Approximate values: calculated results with some random noise added.

Estimated (0/−) charge transition level above the VBM for H in an interstitial position paired with a vacant Sb site (Hᵢ–Va_Sb) in gallium(III) antimonide (GaSb) (remark: v_Sb–H_i(-1) can rearrange into a lower defect; v_Sb–H_i can rearrange into a lower defect) (approximate r²SCAN): 0.11 eV.
The value we adopt for the approximate HSE (0/−) charge transition level above the VBM of C-site Cl paired with Si-site Be (Cl_C–Be_Si) in 4H-carborundum is about 2.69 eV.
At the approximate HSE level, the (−/2−) charge transition level above the VBM for Zn-site Na paired with Zn-site Li (Na_Zn–Li_Zn) in zinc(II) oxide (ZnO) is 1.44 eV.
This section concerns C on N's site next to a vacancy of N in beta-Si3N4 (P63/m) (remark: C_N–v_N(-4) may not be converged; at or just beyond a band edge in HSE06), whose (3−/4−) charge transition level above the VBM in approximate PBE0 is 6.36 eV.
[approximate PBE0] The (+/0) charge transition level above the VBM for W on In's site next to interstitial O in InGaZnO4 (P2/m, an ordered alloy) (remark: the host may rearrange around W_In–O_i(0)) is about 3.40 eV.
Our approximate HSE estimate of the (−/2−) charge transition level above the VBM for Hf on Si's site next to Mg on Si's site in α-quartz SiO2 (P3221) is about 3.33 eV.
Approximate HSE predicts the (−/2−) charge transition level above the VBM for a vacant Hf site paired with Hf-site Ti (Va_Hf–Ti_Hf) in ferroelectric orthorhombic hafnium dioxide (remark: the host may rearrange around Ti_Hf–v_Hf(-1); Ti_Hf–v_Hf can rearrange into a lower defect) to be about 1.7 eV.
If you need the (0/2−) charge transition level above the VBM for C on N's site next to P on Si's site in β-Si3N4 (P63/m), approximate r²SCAN gives 4.3 eV.
Turning to Zr-site Ca paired with Zr-site Al (Ca_Zr–Al_Zr) in monoclinic zirconium oxide (remark: the host may rearrange around Al_Zr–Ca_Zr(+1); a lower state of Al_Zr–Ca_Zr(+1) may be missing; the host may rearrange around Al_Zr–Ca_Zr(0)), the approximate r²SCAN (+/0) charge transition level above the VBM amounts to about -0.44 eV.
At the approximate r²SCAN level, the (−/2−) charge transition level above the VBM for Si-site vanadium paired with Si-site Sc in 4H-carborundum (No. 186) is 2.82 eV.
Turning to a vacant O site paired with Be-site Li (Va_O–Li_Be) in bromellite (beryllia), the approximate PBE0 (+/0) charge transition level above the VBM amounts to about 4.64 eV.
The short answer is that the approximate HSE (−/3−) charge transition level above the VBM for H in an interstitial position paired with Zr-site Sr (Hᵢ–Sr_Zr) in monoclinic zirconium oxide (No. 14) is about 4.4 eV.
The value we adopt for the approximate HSE (0/−) charge transition level above the VBM of Ga-site Mg paired with Ga-site Li (Mg_Ga–Li_Ga) in gallium(III) nitride (GaN) (remark: the host may rearrange around Li_Ga–Mg_Ga(0)) is about 0.32 eV.
If you need the (2−/3−) charge transition level above the VBM for H in an interstitial position paired with a vacant O site (Hᵢ–Va_O) in zirconium orthosilicate (ZrSiO₄) (No. 141), approximate r²SCAN gives 5.58 eV.
